Machine-learning estimates, not calculations

With estimated r2SCAN+rVV10, we obtain for Os(0001) [P63/mmc] grown on LaPb3(100) [Pm-3m] a work per unit area to separate the interface into two free surfaces of 2.8 J/m2.
Calculations on Mo(110) [Im-3m] grown on AlGaAs2(100) [P-4m2] [zincblende (110)] with estimated r2SCAN+rVV10 (remark: this method failed a lab check: work of separation) yield a work per unit area to separate the interface into two free surfaces of 2.7 J/m2.
With estimated r2SCAN+rVV10, we obtain for TaO2(110) [P42/mnm] grown on KErS2(0001) [R-3m] (remark: this method failed a lab check: work of separation) a work per unit area to separate the interface into two free surfaces of 0.3 J/m2.
Calculations on SrSe(100) [Fm-3m] grown on LaCuOS(001) [P4/nmm] with estimated r2SCAN+rVV10 yield a work per unit area to separate the interface into two free surfaces of 0.9 J/m2.